These calculated values have been blurred a little, so none is exact.

Note on Te on As's site next to a vacancy of In in CuAu-I ordered InGaAs2 (P-4m2, an ordered alloy) (remark: v_In can rearrange into a lower defect): binding energy (positive if they attract) (between neutral defects) with approximate HSE06 is 1.9 eV.
Next is a-Ti0.50Si0.50/Si interface model 8 with Ga_Si in plane 5 (site 3, 4 Si in the first shell), where approximate HSE06 + SOC puts the segregation energy from the bulk at -0.3 eV.
Here the conduction offset (film less substrate) for the ferroelectric orthorhombic ZrO2(210)/CuGaS2(101) interface is given by approximate r2SCAN+rVV10 with HSE06 band edges as -0.2 eV.
What does approximate HSE06 give for the segregation energy (from the interior of In0.5Ga0.5P) of Be_Al, Be_Ga or Be_In at the In0.5Al0.5P/In0.5Ga0.5P(001) interface (areal density 1.55 × 10¹⁴ cm⁻²)? -0.01 eV.
The approximate HSE06 + SOC value of the shift of the electron barrier for a-Ni0.50Si0.50/Si interface model 4 with Sn_Si in plane 3 (site 3, 4 Si in the first shell) is about 0.0 eV.
